Formula & Symmetry & Theory & Remark & Result \\
\hline
CrAl5 & No. 65 & ML-r2SCAN & - & transverse sound speed 4.3 km/s \\
MgZr2Co & No. 99 & ML-r2SCAN & - & elastic constant (C12) 32 GPa \\
ordered W0.25Mo0.75Se0.5S1.5 & No. 187 & ML-r2SCAN+rVV10 and r2SCAN & - & largest longitudinal d 0 pC/N \\
Sr8MnPd7S16O48 & No. 25 & ML-r2SCAN & - & distance to the next valence band 0.05 eV \\
Y3Co2CuB9As3 & Cmm2 & ML-r2SCAN & - & magnetisation 0.01 T \\
Mg8Cu9Be4 & P1 & ML-r2SCAN & - & states at Fermi level 0.28 per eV per atom \\
LaSmSe3 & No. 62 & ML-r2SCAN & 4f levels left out & r2SCAN gap without the coupling 0.7 eV \\
Ra3Y2H2O5 & No. 127 & ML-r2SCAN & - & electron density of states mass 1.8 m_e \\
glassy 46.6Y2O3–22.9Nb2O5–30.5ZrO2 (mol%) & - & ML-r2SCAN+rVV10 & a learned potential made the glass & mean bond length 2.20 Å \\
TiV3Fe & No. 122 & ML-r2SCAN & - & density 6.3 g/cm³ \\
SrRuRhGa2 & No. 129 & ML-r2SCAN & - & interband ε2 (1.5 eV) 27 \\
KCr2TiO8 & No. 12 & ML-r2SCAN+U & - & lowest plasmon 1 eV \\
ScAuRu2 & No. 123 & ML-r2SCAN & - & reflectance (633 nm) 64 % \\
Ba2AgCuSe2F2 & No. 115 & ML-r2SCAN & - & distance to the next valence band 0.00 eV \\
Sc2Ba5Al & No. 55 & ML-r2SCAN & - & permittivity at 633 nm (ε2) 13 \\
NaMg2InTe4 & No. 6 & ML-HSE06 & - & birefringence 0.15 \\